Formula, Symmetry, Theory, Static dielectric constant
Sr2Lu2S5, P4bm, ML-r2SCAN meta-GGA, 15
Cu3TaTe2S2, "Cmm2, orthorhombic", ML-HSEsol, 7
YMoSe3, "Pnma, orthorhombic", "ML-r²SCAN, with HSE06's ε∞", 21
Zn7NiSb8O16F8, "I-4, tetragonal", ML-r2SCAN meta-GGA, 14
HgBe3S4, "C2, monoclinic", ML-HSEsol, 10
GePo3O8, "Ia-3, cubic", ML-HSE06 hybrid DFT, 29
Ca6Fe(CN2)2N3, "P2_12_12, orthorhombic", ML-r²SCAN and PBEsol+U, 15
AgCuZrS3, "Pnma, orthorhombic", ML-r2SCAN meta-GGA, 23
La2OF4, "Cc, monoclinic", ML-r2SCAN meta-GGA, 16
CuMn(CO3)2, "P2_1/c, monoclinic", ML-r²SCAN+U and HSE06, 9
Sr4OI6, "C2, monoclinic", ML-r²SCAN and r²SCAN+rVV10, 8
Ca2Cu4SiGeS8, "P-1, triclinic", ML-r2SCAN meta-GGA, 12
Pt2As2O7, "C2/c, monoclinic", ML-r2SCAN meta-GGA, 7
W3Se2S4, "P3m1, trigonal", ML-r²SCAN and r²SCAN+rVV10, 11
C44H26, P-1, ML-r2SCAN meta-GGA, 4.3
CsCaInS3, "C2/c, monoclinic", ML-r²SCAN and HSE06, 10